# Output of a DFT surrogate for real and hypothetical materials (not first-principles results)

With ML-HSE06 on a learned potential's paths, we obtain for oxygen vacancy (V_O) diffusion in M'-thulium orthotantalate (ion charge: -2, path: the easiest) a migration barrier of 0.9 eV. With ML-HSE06 on a learned potential's paths, we obtain for copper interstitial migration in monoclinic Cu₂S₃Si in Cc, monoclinic (ion charge: 1, path: the easiest) a migration barrier of 0.1 eV. Calculations on tellurium vacancy (V_Te) diffusion in rhombohedral Al₂CaS₂Te₂ in R3̄m, rhombohedral (ion charge: 2, path: the easiest) with ML-r²SCAN on a learned potential's paths yield a migration barrier of 1.3 eV. With ML-r²SCAN on a learned potential's paths, we obtain for oxygen interstitial migration in hexagonal Ba₃O₇Si₂ in P6₃/mmc, hexagonal (path: the easiest) a migration barrier of 0.8 eV. Calculations on copper vacancy (V_Cu) diffusion in tetragonal CZGeSe in I4̄2m, tetragonal (ion charge: 1, path: the easiest) with ML-r²SCAN on a learned potential's paths yield a migration barrier of 1.0 eV. Calculations on aluminum vacancy (V_Al) diffusion in hexagonal AlO₂Ta₃ in P6₃/mmc, hexagonal (path: the easiest) with ML-r²SCAN on a learned potential's paths yield a migration barrier of 1.1 eV. With ML-r²SCAN+rVV10 on a learned potential's paths, we obtain for selenium vacancy (V_Se) diffusion in cubic KPd₆Se₈Y in Pm3̄, cubic (ion charge: -2, path: the easiest) a migration barrier of 1.0 eV. With ML-r²SCAN on a learned potential's paths, we obtain for iron interstitial migration in hexagonal Fe₃Zr in P6₃/mmc, hexagonal (path: the easiest) a migration barrier of 0.6 eV. With ML-HSE06 on a learned potential's paths, we obtain for magnesium vacancy (V_Mg) diffusion in monoclinic As₂MgO₆ in C2/m, monoclinic (ion charge: 2, path: the easiest) a migration barrier of 1.7 eV. With ML-HSE06 on a learned potential's paths, we obtain for zinc interstitial migration in monoclinic ordered Mg₀.₈Zn₀.₂O in C2/c, monoclinic (ion charge: 2, path: the easiest) a migration barrier of 0.6 eV. Calculations on sodium interstitial migration in triclinic N₄Na₂O₁₂Zn in P1, triclinic (ion charge: 1, path: the easiest) with ML-HSE06 on a learned potential's paths yield a migration barrier of 0.4 eV. With ML-HSE06 on a learned potential's paths, we obtain for barium vacancy (V_Ba) diffusion in orthorhombic Ba₃O₈PbSn₃ in Pnma, orthorhombic (ion charge: 2, path: the easiest) a migration barrier of 1.4 eV. Calculations on yttrium vacancy (V_Y) diffusion in monoclinic La₂Se₆Tl₃Y in C2/m, monoclinic (ion charge: 2, path: the easiest) with ML-HSE06 on a learned potential's paths yield a migration barrier of 1.9 eV. Calculations on oxygen vacancy (V_O) diffusion in rhombohedral calcium titanium trioxide in R3̄, rhombohedral (ion charge: -2, path: the easiest) with ML-HSE06 on a learned potential's paths yield a migration barrier of 0.7 eV. With ML-r²SCAN on a learned potential's paths, we obtain for O migration by the vacancy mechanism in Cu2Nb3O10 in P21/c (path: the easiest) a migration barrier of 0.8 eV. Calculations on zinc vacancy (V_Zn) diffusion in cubic zinc monosulfide in F4̄3m, cubic (ion charge: 2, path: the easiest) with ML-r²SCAN on a learned potential's paths yield a migration barrier of 1.2 eV. With ML-r²SCAN on a learned potential's paths, we obtain for oxygen vacancy (V_O) diffusion in monoclinic O₂₄Ti₇Zr₅ in Pc, monoclinic (ion charge: -2, path: the easiest) a migration barrier of 0.7 eV. With ML-r²SCAN+U on a learned potential's paths, we obtain for selenium vacancy (V_Se) diffusion in monoclinic AlSe₄W in C2/m, monoclinic (ion charge: -2, path: the easiest) a migration barrier of 1.2 eV. Calculations on chlorine interstitial migration in monoclinic C₆H₁₀ClNO in C2/c, monoclinic (ion charge: 1, path: the easiest) with ML-r²SCAN on a learned potential's paths yield a migration barrier of 0.5 eV. With ML-r²SCAN on a learned potential's paths, we obtain for sulfur vacancy (V_S) diffusion in rhombohedral dialuminum trisulfide in R3̄c, rhombohedral (ion charge: -2, path: the easiest) a migration barrier of 1.5 eV. With ML-r²SCAN on a learned potential's paths, we obtain for Ba migration by the vacancy mechanism in BaO in Fm-3m (charge: 2, path: the easiest) a migration barrier of 1.3 eV. With ML-r²SCAN on a learned potential's paths, we obtain for magnesium interstitial migration in orthorhombic Mg₃Se₂Te in Cmc2₁, orthorhombic (ion charge: 1, path: the easiest) a migration barrier of 0.6 eV. Calculations on nitrogen vacancy (V_N) diffusion in cubic HfN₇Ti₈ in Fm3̄m, cubic (path: the easiest) with ML-r²SCAN on a learned potential's paths yield a migration barrier of 3.7 eV. Calculations on zinc vacancy (V_Zn) diffusion in orthorhombic MoN₄Zn₃ in Pmn2₁, orthorhombic (ion charge: 2, path: the easiest) with ML-HSE06 on a learned potential's paths yield a migration barrier of 1.2 eV. With ML-r²SCAN on a learned potential's paths, we obtain for magnesium vacancy (V_Mg) diffusion in tetragonal C₄GaIrMg₃Pt₃ in P4/mmm, tetragonal (path: the easiest) a migration barrier of 1.3 eV. With ML-HSE06 on a learned potential's paths, we obtain for Y migration by the vacancy mechanism in YAsO4 in P-42c (charge: 3, path: the easiest) a migration barrier of 2.4 eV. With ML-r²SCAN+U on a learned potential's paths, we obtain for iron interstitial migration in orthorhombic As₃Fe₂O₁₂V in Pbcn, orthorhombic (ion charge: 2, path: the easiest) a migration barrier of 1.4 eV. Calculations on Sr migration by the vacancy mechanism in Sr2AlSbO6 in Fm-3m (charge: 2, path: the easiest) with ML-HSE06 on a learned potential's paths yield a migration barrier of 4.2 eV. With ML-HSE06 on a learned potential's paths, we obtain for Ca migration by the interstitial mechanism in CaMoO4 in I41/a (charge: 2, path: the easiest) a migration barrier of 0.5 eV. With ML-r²SCAN on a learned potential's paths, we obtain for lanthanum vacancy (V_La) diffusion in tetragonal Au₃GaHf₄La₂ in P4̄m2, tetragonal (path: the easiest) a migration barrier of 1.7 eV. Calculations on yttrium vacancy (V_Y) diffusion in tetragonal Ge₂Rh₂Y in I4/mmm, tetragonal (path: the easiest) with ML-r²SCAN on a learned potential's paths yield a migration barrier of 3.3 eV. With ML-r²SCAN on a learned potential's paths, we obtain for N migration by the vacancy mechanism in Zr3N in P-3m1 (path: the easiest) a migration barrier of 2.4 eV.